compound, space group, system, method, formation energy [eV]
SrMgSe2, No. 26, "neutral strontium vacancy (V_{Sr}), Sr-rich", ML-r2SCAN, 6.9
PrTlTe2, No. 166, "neutral thallium vacancy (V_{Tl}), Tl-rich", ML-r²SCAN+rVV10, 0.7
Ti3Li3O8, No. 53, "neutral oxygen vacancy (V_{O}), O-rich", ML-r2SCAN, -0.3
V9Sn15O32, No. 12, "neutral oxygen vacancy (Vac_{O}), O-rich", ML-r2SCAN, 3.7
CrZnFrF6, No. 74, "neutral fluorine vacancy (V_{F}), F-rich", ML-r²SCAN+U+rVV10, 5.2
FeCa2, I4/mcm, "neutral Fe vacancy, Fe-rich", ML-r2SCAN, 0.5
CuGe2Te2, P-3m1, "neutral Ge vacancy, Ge-rich", ML-r²SCAN+rVV10, 0.8
B3 CaSe, -, "neutral selenium vacancy (V_{Se}), Se-rich", ML-r²SCAN+rVV10, 4.9
AlTaOs2, No. 225, "neutral tantalum vacancy (V_{Ta}), Ta-rich", ML-r2SCAN, 4.4
F2Ti4N5, R-3m, "neutral F vacancy, F-rich", ML-r2SCAN, 4.4
PtSrO3, No. 194, "neutral oxygen vacancy (V_{O}), O-rich", ML-r2SCAN, 2.1
ScCr3Cd2S8, No. 12, "neutral cadmium vacancy (V_{Cd}), Cd-rich", ML-r2SCAN, 3.1
AsAl3P4, P-43m, "neutral Al vacancy, Al-rich", ML-r2SCAN, 4.6
TiFe4Ge3Sb3RuO24, P-31c, "neutral O vacancy, O-rich", ML-r2SCAN, 2.9
Ir4Hf3Ge2, No. 189, "neutral germanium vacancy (V_{Ge}), Ge-rich", ML-r2SCAN, 2.0
Pa3AlN, Pm-3m, "neutral Al vacancy, Al-rich", ML-r2SCAN, 3.3
Pt9Mn2W, No. 123, "neutral tungsten vacancy (V_{W}), W-rich", ML-r2SCAN, 0.8
OH7CuN9, No. 15, "neutral hydrogen vacancy (V_{H}), H-rich", ML-r²SCAN+rVV10, 1.6
Cr3ZnCN3, No. 24, "neutral nitrogen vacancy (V_{N}), N-rich", ML-r2SCAN, 1.6
Ca6Mg4Zn3Au4, Cmmm, "neutral Ca vacancy, Ca-rich", ML-r2SCAN, 1.9
KSbN2, I-42d, "neutral N vacancy, N-rich", ML-r2SCAN, 0.5
GaCrSc3Zr3O2, No. 46, "neutral oxygen vacancy (V_{O}), O-rich", ML-r2SCAN, 6.5
SrBiCuSe3, P21/m, "neutral Sr vacancy, Sr-rich", ML-r²SCAN+rVV10, 4.6
Ac2GaN3, Cmc21, "neutral Ga vacancy, Ga-rich", ML-r2SCAN, 4.4